Machine-learning estimates, not calculations

- Pnma Ru<sub>2</sub>Si(010) on a F-43m CdTe(110) substrate: ML-predicted r2SCAN+rVV10 (remark: this method failed a lab check: work of separation) work of separation 1.5 J/m2
- Pna2<sub>1</sub> MgGeN<sub>2</sub>(010) on a Pna2<sub>1</sub> CdP<sub>2</sub>(100) substrate: ML-predicted r2SCAN+rVV10 work of separation 1.4 J/m2
- P2<sub>1</sub>3 ZrOS(110) on a Pnnm PtO<sub>2</sub>(100) substrate: ML-predicted r2SCAN+rVV10 work of separation 2 J/m2
- P-4m2 AlInAs<sub>2</sub>(100) [zincblende (110)] on a P4<sub>2</sub>/nmc ZrO<sub>2</sub>(100) substrate: ML-predicted r2SCAN+rVV10 work of separation 1 J/m2